Machine-learning estimates for materials that may not exist (not simulated directly)

When Ni3Pt on top of a-HfSiO4, with 2 O/nm² at the interface is calculated with ML-DFT-r2SCAN (remark: a learned potential made the glass), the unrelaxed interfacial separation energy per unit area is 1.2 J/m². We ran ML-DFT-r2SCAN on largely disordered LuZr on top of a-HfO2 (remark: a learned potential made the glass) and found that its unrelaxed interfacial separation energy per unit area is 4.4 J/m². When crystalline RhCo on amorphous ZrO2 is calculated with ML-DFT-r2SCAN (remark: a learned potential made the glass), the unrelaxed interfacial separation energy per unit area is 1.6 J/m². We ran ML-DFT-r2SCAN on Cr3Ru on top of a-Al2O3, with 2 O/nm² at the interface (remark: a learned potential made the glass) and found that its unrelaxed interfacial separation energy per unit area is 2.2 J/m². We ran ML-DFT-r2SCAN on crystalline Cr3Hf on amorphous HfO2 (remark: a learned potential made the glass) and found that its unrelaxed interfacial separation energy per unit area is 3.8 J/m². We ran ML-DFT-r2SCAN on crystalline thallium on top of a-Al2O3 (remark: a learned potential made the glass) and found that its unrelaxed interfacial separation energy per unit area is 0.3 J/m². When largely disordered Tl3Ir on top of a-ZrO2, with 2 O/nm² at the interface is calculated with ML-DFT-r2SCAN (remark: a learned potential made the glass), the unrelaxed interfacial separation energy per unit area is 1.4 J/m². We ran ML-DFT-r2SCAN on crystalline Al3Cu on top of a-Al2O3, with 2 O/nm² at the interface (remark: a learned potential made the glass) and found that its unrelaxed interfacial separation energy per unit area is 2.1 J/m². We ran ML-DFT-r2SCAN on Zr3V on top of a-HfO2 (remark: a learned potential made the glass) and found that its unrelaxed interfacial separation energy per unit area is 3.8 J/m². We ran ML-DFT-r2SCAN on crystalline RhW on top of a-ZrO2 (remark: a learned potential made the glass) and found that its unrelaxed interfacial separation energy per unit area is 2.9 J/m². When Ru3Ba on top of a-Al2O3 is calculated with ML-DFT-r2SCAN (remark: a learned potential made the glass), the unrelaxed interfacial separation energy per unit area is 1.6 J/m². When CdMg on top of a-Al2O3, with 2 O/nm² at the interface is calculated with ML-DFT-r2SCAN (remark: a learned potential made the glass), the unrelaxed interfacial separation energy per unit area is 2.4 J/m².